Surrogate-model predictions

I4̄2d CdSiAs₂ (101)/R3̄m CuRhO₂ (011̄2) interface
functional: ML-predicted r²SCAN+rVV10
ideal work of separation (W_sep): 0.91 J/m²

Fm3̄m PtSn₂ (110)/I4/mmm NbGa₃ (001) interface
functional: ML-predicted r²SCAN+rVV10
ideal work of separation (W_sep): 1.91 J/m²

Pa3̄ PtAs₂ (100)/Fd3̄m MgRh₂O₄ (100) interface
functional: ML-predicted r²SCAN+rVV10
ideal work of separation (W_sep): 2.18 J/m²

Cd (0001)/Nb₂C (011̄1) (anti-CdI2 structure) interface
functional: ML-predicted r²SCAN+rVV10
remark: this method has passed no lab check, and failed one on pairs that react
separation work: 2.08 J/m²

Fd3̄m YIr₂ (110)/P6₃/mmc Re (101̄0) interface
functional: ML-predicted r²SCAN+rVV10
ideal work of separation (W_sep): 4.65 J/m²

Fd-3m NdPt2(110) on P-4m2 InGaP2(112) [zincblende (110)]
functional: ML-predicted r²SCAN+rVV10
remark: this method failed a lab check: work of separation
ideal work of separation (W_sep): 2.17 J/m²

Pnnm CuSe₂ (101)/P6̄m2 WN (101̄0) interface
functional: ML-predicted r²SCAN+rVV10
ideal work of separation (W_sep): 0.63 J/m²

Pm3̄m Ti₃InN (110)/Pm3̄m PrMg (100) interface
functional: ML-predicted r²SCAN+rVV10
ideal work of separation (W_sep): 2.62 J/m²

Ibam Ba2ZnSb2(010) on Fm-3m KCl(100)
functional: ML-predicted r²SCAN+rVV10
ideal work of separation (W_sep): 0.28 J/m²

I4/mmm Y₂BiO₂ (001)/Cmcm ScGe₂ (010) interface
functional: ML-predicted r²SCAN+rVV10
ideal work of separation (W_sep): 3.06 J/m²

Im-3m V(100) on I4/m Ti4O5(001)
functional: ML-predicted r²SCAN+rVV10
ideal work of separation (W_sep): 2.8 J/m²

Pnma ScAlO₃ (001)/I23 Bi₁₂GeO₂₀ (110) interface
functional: ML-predicted r²SCAN+rVV10
ideal work of separation (W_sep): 1.11 J/m²

R3̄m Sb (0001)/Fddd TiSi₂ (111) interface
functional: ML-predicted r²SCAN+rVV10
ideal work of separation (W_sep): 0.75 J/m²

I4/mmm Pt₂Si (100)/Fm3̄m Ba₂MgWO₆ (110) interface
functional: ML-predicted r²SCAN+rVV10
remark: this method failed a lab check: work of separation
ideal work of separation (W_sep): 1.37 J/m²

Pnma Cr3C2(100) on Fd-3m Ge(110)
functional: ML-predicted r²SCAN+rVV10
remark: this method failed a lab check: work of separation
ideal work of separation (W_sep): 3.22 J/m²

Im3̄m Fe (100)/Fm3̄m Co₂MnSi (110) interface
functional: ML-predicted r²SCAN+rVV10
ideal work of separation (W_sep): 4.38 J/m²

Immm Ti₃B₄ (001)/P6₃/mmc Pt₂Si₃ (0001) interface
functional: ML-predicted r²SCAN+rVV10
ideal work of separation (W_sep): 3.68 J/m²

Pm3̄m PrCd (111)/Fm3̄m Al (111) interface
functional: ML-predicted r²SCAN+rVV10
ideal work of separation (W_sep): 1.97 J/m²

Cmcm HfSi₂ (010)/Fm3̄m GeTe (100) interface
functional: ML-predicted r²SCAN+rVV10
remark: this method failed a lab check: work of separation
ideal work of separation (W_sep): 1.89 J/m²

Be (0001)/TiSi₂ (001) (C54 structure) interface
functional: ML-predicted r²SCAN+rVV10
remark: this method has passed no lab check, and failed one on pairs that react
separation work: 2.72 J/m²

Fm-3m VN(100) on I4/mmm NbPd3(112)
functional: ML-predicted r²SCAN+rVV10
ideal work of separation (W_sep): 2.37 J/m²

Fm3̄m GeTe (110)/F4̄3m BeSe (110) interface
functional: ML-predicted r²SCAN+rVV10
ideal work of separation (W_sep): 0.26 J/m²

Cr (110)/ZrN (001) (rock salt structure) interface
functional: ML-predicted r²SCAN+rVV10
remark: this method has passed no lab check, and failed one on pairs that react
separation work: 2.63 J/m²

Fm3̄m Th (100)/Fm3̄m Ir (100) interface
functional: ML-predicted r²SCAN+rVV10
ideal work of separation (W_sep): 5.07 J/m²

Pmmn Ag3Sn(100) on P42/nmc HfO2(100)
functional: ML-predicted r²SCAN+rVV10
remark: this method failed a lab check: work of separation
ideal work of separation (W_sep): 0.8 J/m²

P2₁/m HfTe₃ (001)/Im3̄m Nb (110) interface
functional: ML-predicted r²SCAN+rVV10
ideal work of separation (W_sep): 1.86 J/m²

CuZn (110)/MoN (0001) (δ-MoN structure) interface
functional: ML-predicted r²SCAN+rVV10
remark: this method has passed no lab check, and failed one on pairs that react
separation work: 2.37 J/m²

P6̄2m Pt₂Ge (101̄0)/Pnma Ca₂GeO₄ (100) interface
functional: ML-predicted r²SCAN+rVV10
remark: this method failed a lab check: work of separation
ideal work of separation (W_sep): 1.08 J/m²

Fm3̄m InTe (111)/R3̄m Th₃N₄ (0001) interface
functional: ML-predicted r²SCAN+rVV10
remark: this method failed a lab check: work of separation
ideal work of separation (W_sep): 0.68 J/m²

P3̄m1 SrMg₂N₂ (101̄1)/P2/c ScTaO₄ (110) interface
functional: ML-predicted r²SCAN+rVV10
ideal work of separation (W_sep): 1.3 J/m²

P6₃/mmc Ti₂GaC (0001)/P6₃/mcm Zr₅Si₃ (0001) interface
functional: ML-predicted r²SCAN+rVV10
ideal work of separation (W_sep): 4.1 J/m²

Na (110)/SiO₂ (101) (α-cristobalite structure) interface
functional: ML-predicted r²SCAN+rVV10
remark: this method failed a lab check: a work of adhesion's change between two substrates
separation work: 0.35 J/m²